Learned estimates of DFT results for materials that may not exist.

formula  symmetry  system  method  remark  result
La4Sc2O9  P21/c  Mg on Sc's site  ML-DD-RSH-CAM  further charges may be stable  donor level (1+/0) above Ev 1.45 eV
Al9 Ca1 Ga3 Li1 P13  Cc, no. 9  P-on-Al antisite defect  ML-hybrid DFT (HSE06)  further charges may be stable  donor level (1+/0) above Ev 1.45 eV
Pr28Se54Si18 glass  -  -  ML-r2SCAN+D3  a learned potential made the glass  ΔE_form -1.26 eV atom⁻¹
amorphous ZrO2–crystalline TiAlN2 interface, interfacial oxygen 2 nm⁻²  -  -  ML-DFT (r2SCAN)  a learned potential made the glass; this method failed a lab check  eWF 3.81 eV
Al3Sc(111) on a BeO(11−20) substrate  -  -  ML-r2SCAN+rVV10 with HSE06 band edges  -  n-type SBH 4.63 eV
manganese tin selenide (Mn2SnSe4)  Pnma, no. 62  (001) slab  an ML model of the study of adsorption in HSE06+D4 (starting from r2SCAN's structures)  -  nitrogen adsorption energy E_ads at the HSE06-D4 level 1.70 eV
As1 Lu1 Se1 Zn1  P63mc, no. 186  (10-10) slab  ML-r2SCAN+rVV10  -  E_vac − E_VBM 5.03 eV
Hf1 La3 Sr1 Te10 Y2  C2/m, no. 12  -  ML-r2SCAN+rVV10  -  B0 33.6 GPa
In0.75Al0.1875Ga0.0625As/AlP0.0625Sb0.9375 heterojunction on InAs(001)  -  -  ML-HSE06 with spin–orbit coupling  this method failed a lab check  conduction-band offset (AlP0.0625Sb0.9375 minus In0.75Al0.1875Ga0.0625As) 1.11 eV
CuPd7S8  P2/m  -  ML-r2SCAN, quasi-harmonic to first order  -  direction-averaged linear expansion coefficient αL(300 K) computed with the r2SCAN functional 6.9 ×10⁻⁶ K⁻¹
Ag1 Ba2 La1 Pt2 Sn6  R-3m, no. 166  -  ML-PBEsol with spin–orbit coupling  -  bulk resistivity at room temperature 44.1 micro-ohm cm
La  Im-3m, no. 229  Ta at infinite dilution  ML-DFT (r2SCAN)  -  ΔH_sol (elemental solute reference) 1.47 eV
Al5 Bi1 Ge1 Li1 O4  Cmmm, no. 65  -  ML-DFT (r2SCAN)  -  G 33.5 GPa
monolayer SnS on a ZrC(100) electrode  -  -  ML-r2SCAN+rVV10 with HSE06 band edges  this method failed a lab check  n-type SBH 1.19 eV
Cl9 K2 Mg2 S2 Ta1  P1, no. 1  -  ML-DFT (r2SCAN)  -  formation enthalpy -1.79 eV atom⁻¹
Bi3 Br7 Se1  P3m1, no. 156  -  ML-hybrid DFT (HSE06)  -  predicted band gap 2.82 eV
rubidium gold selenide (RbAu3Se2)  P-3m1, no. 164  (0001) slab  ML-r2SCAN+rVV10  -  surface energy σ 0.28 J/m2
Si0.81Y0.19OxNy glass (N/(N+O) = 0.4)  -  -  ML-hybrid DFT (HSE06)  a learned potential made the glass  predicted electronic gap counting tail states 4.47 eV
intermetallic MnFe  Pnma, no. 62  (102) slab  ML-DFT (r2SCAN)  -  vacuum work function 4.22 eV
barium tantalum oxide (Ba13Ta16O48)  C2221, no. 20  -  ML-DFT (r2SCAN)  -  G 91 GPa
Ti2O3(0001)/NaI(110)  -  -  ML-r2SCAN+rVV10 with HSE06 band edges  this method failed a lab check  n-type SBH 0.85 eV
intermetallic Nb10Mo12W5  I4/mmm, no. 139  -  ML-DFT (r2SCAN)  -  plasma frequency ωp 6.69 eV
Si0.82Al0.18OxNy glass (N/(N+O) = 0.22)  -  -  ML-DFT (r2SCAN)  a learned potential made the glass  static dielectric constant 5.35
Ba1 Dy1 Na1 O12 Si3 W1  P63mc, no. 186  -  ML-DFT (r2SCAN)  -  B0 101 GPa
amorphous Sb13S36Se51  -  -  ML-hybrid DFT (HSE06)  a learned potential made the glass  predicted Eg excluding tail states 1.98 eV
Bi2 Mg1 O6 Po1  R3, no. 146  -  ML-DFT (r2SCAN)  -  formation enthalpy -1.53 eV atom⁻¹
radium silver oxide (RaAg2O2)  P63/mmc, no. 194  -  ML-DFT (r2SCAN)  -  high-frequency dielectric constant ε∞ 5.53
NbSn2 deposited on diamond(001)  -  -  ML-DFT (r2SCAN)  -  interfacial energy γ 4.30 J/m2
In0.6875Al0.1875Ga0.125P/In0.75Ga0.25P heterojunction on InAs(001)  -  -  ML-HSE06 with spin–orbit coupling  this method failed a lab check  conduction-band offset (In0.75Ga0.25P minus In0.6875Al0.1875Ga0.125P) -0.18 eV
Mg0.65Al0.26Sr0.09O1.13 glass  -  -  ML-hybrid DFT (HSE06)  a learned potential made the glass  predicted electronic gap counting tail states 4.52 eV
amorphous HfO2–crystalline CoMo interface, interfacial oxygen 4.5 nm⁻²  -  -  ML-DFT (r2SCAN)  a learned potential made the glass  W_sep (unrelaxed) 2.78 J/m2
CuNiTiO4  Cmcm  at 300 K  ML-r2SCAN+U  -  phonon thermal conductivity of the isotopically pure crystal 9.0 W m-1 K-1